Estimates from a network trained on simulations for real and hypothetical materials.

| Crystal | Symmetry | System | Theory | Remark | Result |
|---|---|---|---|---|---|
| LaRbS2 | R-3m | N incorporated on the S sublattice | ML-r2SCAN+rVV10 with HSE06 band edges | further charges may be stable | (-/0) acceptor level above the valence band 1.32 eV |
| BeZnSe2 | I-42d | vanadium incorporated on the Zn sublattice | ML-r2SCAN with HSE06 band edges | further charges may be stable | (0/+) donor level above the valence band 1.42 eV |
| Cs3SbS4 (cesium tetrathioantimonate) | Cmc2_1 | - | ML-DD-RSH-CAM with spin-orbit coupling | - | estimated bandgap 4.68 eV |
| Co4La2Sb3As | P-4m2 | - | ML-r2SCAN | - | plasma energy 2.70 eV |
| W2Ge | P-62m | - | ML-PBEsol | - | bulk modulus B 259 GPa |
| B2O | P4/mmm | (001) face | ML-r2SCAN | - | surface energy 1.57 J/m² |
| GaNi6Ta | P4/mmm | - | ML-r2SCAN | - | bulk modulus B 224 GPa |
| NbMgSi62 | R3m | - | ML-r2SCAN | - | enthalpy of formation 0.07 eV atom⁻¹ |